Machine-learning estimates, not calculations

C49 ZrSi₂(010) on cubic Si(110) / surrogate r²SCAN+rVV10 (remark: this method failed a lab check: work of separation) / work of separation: 2.87 J/m²